# Surrogate-model predictions for real and hypothetical materials (not first-principles results)

1. orthorhombic RaAgAsO₄ (space group Cmcm, No. 63): ML-r2SCAN transverse acoustic velocity 1.76 km/s
2. rhombohedral ZrSc₇Cu₂Se₇S₂ (space group R3m, No. 160): ML-r2SCAN smallest principal Drude plasma energy ħω_p 1.23 eV
3. trigonal Mg₂Ga₂S₅ (space group P-3m1, No. 164): ML-r2SCAN and r2SCAN+rVV10 electronic dipole polarizability 24.7 Å³ per formula unit
4. CuCoCr2Te6 (space group P3m1): ML-r2SCAN abs(P(EF)) 14.4 %
5. orthorhombic Zr₂Ni₆IrRu₃ (space group Cmmm, No. 65): ML-r2SCAN N(EF) with SOC 0.90 per eV per atom
6. triclinic C₁₁H₁₃F₃O₉Zn (space group P-1, No. 2): ML-r2SCAN+rVV10 valence-band separation Ev1 − Ev2 0.086 eV
7. trigonal Sr₂Y₂FeRhO₈ (space group P3m1, No. 156): ML-r2SCAN site magnetic moment (max.) 3.68 μB
8. orthorhombic Y₂MgCu₂ (space group Cmmm, No. 65): ML-r2SCAN ratio of bulk to shear moduli (K/G) 3.29